Properties predicted by machine learning for real and hypothetical materials (not first-principles results).

TaSn$_{2}$/BAs(001) Schottky junction by ML-r2SCAN with HSE06 band edges (remark: this method failed a lab check) → electron barrier 1.3 eV